Estimates, from a fitted model

For each compound: ML-estimated direct gap [eV]; ML-estimated Debye temperature Θ_D [kelvin]; ML-estimated energy of formation [eV/atom]
I0.94H0.06O3: 3.35 251 -0.20
Al4GeC4: 2.87 722 -0.15
KFe2O3: 2.16 400 -1.7
Al0.79Ga0.21P: 2.51 502 -0.74
Li3AgSe3: 1.40 219 -0.9
F-43m TaGeRh: 2.29 331 -0.59
AgDySe2: 1.99 201 -1.4
Cd3Ag2Sn2S8: 2.07 208 -0.53
Ge0.05Sr0.95S: 3.98 319 -2.3
Mo0.995Nb0.005Se2: 1.47 252 -0.8
Fd-3m Sr2Os2O7: 0.33 417 -2.0
ZnH10C4S2: 4.92 255 -0.16
Ca0.86Zn0.14O: 6.20 580 -3.1
Li9PO3: 3.88 751 -1.6
SiGa2As4Cd: 1.62 301 -0.30
La0.4Bi1.6S3: 1.31 216 -0.72
Bi2S2.6Se0.4: 1.07 189 -0.31
CsRb8Al3Ga4P10: 2.12 219 -0.66
Cu4CrSe4: 0.72 241 -0.35
Pnma Pb0.79Sn0.21S: 1.22 193 -0.50
(CH3LiH3)3As2I9: 3.43 147 -0.37
Cu2Ga0.02Ge0.98Se3: 0.88 245 -0.30
Ca9MoSe8S3: 2.06 284 -2.0
Ag2SiS3: 2.91 221 -0.49
P63/mmc Zr3Bi2H18I9N3: 1.83 155 -0.54
K2TeAu2Se2Br8: 2.05 117 -0.72
Nd4Y3Bi3S15: 1.76 267 -1.7
NaAlBr4: 5.77 136 -1.6
SrSbCuSe3: 1.62 208 -0.9
GeS0.44Se0.56: 1.34 237 -0.32
Al2NiSe4: 1.39 230 -0.9
AgHg3InS5: 1.65 163 -0.35